Machine-learning estimates for possibly hypothetical materials (not first-principles results)

monoclinic LuMg2InO2(PO4)2 (space group P2_1/c) by ML-HSE → estimated band gap 5.5 eV
monoclinic KIr(AsO4)2 (space group C2/m) by ML-HSE → estimated band gap 1.6 eV
triclinic Ce2Si3O9 (space group P-1) by ML-HSE → estimated band gap 4.2 eV
rhombohedral BaRu2O8 (space group R-3) by ML-HSE → estimated band gap 0.7 eV
cubic LaNp2ScCd4O12 (space group F-43m) by ML-HSE → estimated band gap 2.7 eV
orthorhombic Th5AlSiAs3 (space group Imm2) by ML-HSE → estimated band gap 0.0 eV
cubic Rb2HgCdF6 (space group Fm-3m) by ML-HSE → estimated band gap 3.6 eV
triclinic C9H15NO7S (space group P1) by ML-HSE → estimated band gap 5.8 eV
CaBiNbO6 (space group P-31c) by ML-HSE → estimated band gap 3.1 eV
monoclinic Cs2Mg3I8·H2O (space group Cm) by ML-HSE → estimated band gap 4.2 eV
BaRa2MnW2O9 (space group P-1) by ML-HSE → estimated band gap 1.4 eV
orthorhombic SrSiB2O6 (space group P2_12_12_1) by ML-HSE → estimated band gap 7.4 eV
Rb4AgPSe5 (space group Cmc21) by ML-GW (G0W0 from r2SCAN) → estimated band gap 2.7 eV
rhombohedral SrCaF4 (space group R-3m) by ML-HSE → estimated band gap 9.1 eV
MgGa2SiN4 (space group Pmn21) by an ML model of an optimally tuned hybrid with spin-orbit coupling → estimated band gap 5.0 eV
monoclinic Mg2CrSb2Ir (space group P2_1/c) by ML-HSE → estimated band gap 0.0 eV